Estimated by a model fitted to DFT

{"formula": "zinc-blende GaP", "case": "S_P substitutional defect as a nearest neighbour of substitutional In on the Ga site", "xc": "ML-predicted HSE06", "neutral binding energy [eV]": 0.1}
{"formula": "B1 MgO", "case": "nearest-neighbor pair of an extra, interstitial Co atom and Cd in place of one Mg atom", "xc": "ML-estimated HSE06", "remark": "shallow levels aren't counted", "transition level above valence band (+3/+2) [eV]": 0.97}